Crystal	Space group	Theory	Imaginary part of the dielectric constant due to interband transitions at 3 eV
Sr8Zn3SiNi19B3	I-4	ML-r²SCAN	9
Mn3Ni2Y3	Cmcm	ML-r²SCAN	12
AlZr6Hf4Sr2Ge12	Pm	ML-r²SCAN	15
SnCuPt6	Fm-3m	ML-r²SCAN	14
Be2Ga	Fd-3m	ML-r²SCAN	12
Zn7CuCa2	P-4m2	ML-r²SCAN	4.1
InTiHfC	P-3m1	ML-r²SCAN	14
Ca2Sn2Ir	C2/c	ML-r²SCAN	11